Estimated by a model fitted to DFT

compound, theory, remark, ideal work of separation [J/m²]
YPd₃ (111) on top of Er₂O₂Se (0001), ML-estimated r2SCAN+rVV10, this method failed a lab check: work of separation, 1.51
P-6m2 ZrTe(11-20) on C2/m Sr2Ru3O10(100), ML-estimated r2SCAN+rVV10, -, 3.66
WC (10-10) on top of Li₂CeP₂ (0001), ML-estimated r2SCAN+rVV10, this method failed a lab check: work of separation, 0.96
TaN (11-20) [P-6m2] on top of MgNb₂O₆ (010), ML-estimated r2SCAN+rVV10, this method failed a lab check: work of separation, 3.01